| formula | symmetry | functional | room-temperature resistivity [micro-ohm cm] |
|---|---|---|---|
| Hf3BeSi5 | P-62m | ML-r2SCAN | 24.7 |
| HfIn12 | I4/mmm | ML-r2SCAN | 36.4 |